This document contains no calculations or measurements, only machine-learned estimates of what each named method would give. Some random noise has been added.

The ML-predicted DFT-HSE06 functional places the binding energy (positive if they attract) (between neutral defects) for Zn on Si's site next to interstitial Ni in diamond cubic Si (Fd-3m) at 1.7 eV.
Q: What is the ML-predicted DFT-HSE06 neutral-interstitial binding energy for an interstitial fluorine atom added to the Te2V cluster in diamond-cubic Ge (Fd-3m)? A: about 1.72 eV.
Turning to the complex formed when an extra silver atom between lattice sites joins a cluster of three S substituted next to a vacancy in α-germanium (remark: all defects neutral), the ML-predicted DFT-HSE06 interstitial-to-cluster binding energy amounts to 2.6 eV.
The ML-predicted DFT-HSE06 data give the binding energy (positive if they attract) (between neutral defects) for C on Ge's site next to interstitial Au in diamond-cubic Ge (Fd-3m) as 0.9 eV.
The ML-predicted DFT-HSE06 prediction for the binding energy (positive if they attract) (between neutral defects) of La on Ge's site next to interstitial B in diamond-cubic Ge (Fd-3m) is 2.2 eV.
For Nb on Si's site next to interstitial Hf in diamond cubic Si (Fd-3m), the pair binding energy (positive = bound) for neutral defects at the ML-predicted DFT-HSE06 level of theory is 1.8 eV.
